# Predictions of a model fitted to DFT for possibly hypothetical materials (not simulated directly)

[ML-r2SCAN] Fr9Li3ReNi3H23 [Cm] (remark: without LO-TO splitting): highest optical phonon frequency at Γ = 1837 cm-1
[ML-r2SCAN] Ba2ScAsSO8 [Cm] (remark: without LO-TO splitting): highest optical phonon frequency at Γ = 1014 cm-1
[ML-r2SCAN] Hf3Li [Pm-3n] (remark: without LO-TO splitting): highest optical phonon frequency at Γ = 278 cm-1
[ML-r2SCAN] Ca3HfO5 [P-1] (remark: without LO-TO splitting): highest optical phonon frequency at Γ = 683 cm-1
[ML-r²SCAN+U] YCr2MoO6 [I-42m] (remark: without LO-TO splitting): highest optical phonon frequency at Γ = 688 cm-1
[ML-r²SCAN+rVV10] CdInSbSe [R3m] (remark: without LO-TO splitting): highest optical phonon frequency at Γ = 193 cm-1
[ML-r2SCAN] Ba2As2SO9 [P-1] (remark: without LO-TO splitting): highest optical phonon frequency at Γ = 1132 cm-1
[ML-r2SCAN] Zn2Ga2O5 [Pbca] (remark: without LO-TO splitting): highest optical phonon frequency at Γ = 752 cm-1